Estimates, from a fitted model

# ML-estimated band gap [electron-volts]; ML-estimated thermal conductivity [W/(cm K)]; ML-estimated CTE [10⁻⁶ K⁻¹]; ML-estimated Debye temperature [K]
Ga<sub>0.8</sub>In<sub>0.2</sub>P 2.24 0.200 5.2 405
La<sub>2</sub>CdSe<sub>2</sub>S<sub>2</sub> 2.27 0.0146 10 221
NiO<sub>0.93</sub>F<sub>0.07</sub> 3.83 0.165 11 583
BaCdSi<sub>0.99</sub>Ge<sub>0.01</sub>S<sub>4</sub> 3.74 0.0102 12 241
Na<sub>2</sub>Ga<sub>2</sub>Si<sub>0.2</sub>Sn<sub>0.8</sub>S<sub>6</sub> 2.91 0.0125 14 234
In<sub>2</sub>BiSe<sub>2</sub> 0.69 0.0107 15 156
Lu2Co2HgC8O11 3.78 0.0356 4.5 276
Ca<sub>2</sub>Tl<sub>6</sub>CdO<sub>6</sub> 2.21 0.0111 18 169
TaZn<sub>2</sub>BiO<sub>6</sub> 2.90 0.0155 8 346
SrYbSn<sub>4</sub>N<sub>7</sub> 2.01 0.067 7.4 434
La<sub>0.18</sub>Al<sub>0.82</sub>H<sub>3</sub> 3.95 0.0493 12 565
RbZnCS<sub>3</sub>F 4.03 0.0100 25 216
BaCa(SiO<sub>3</sub>)<sub>2</sub> (P321, #150) 6.72 0.0186 11 452
Lu<sub>0.34</sub>Pr<sub>0.66</sub>VO<sub>4</sub> 3.37 0.055 4.5 389
Ca<sub>0.04</sub>Eu<sub>0.96</sub>LiPSe<sub>4</sub> 2.00 0.0113 17 190
Nb<sub>3</sub>B(PbO<sub>4</sub>)<sub>3</sub> 3.38 0.0105 8 317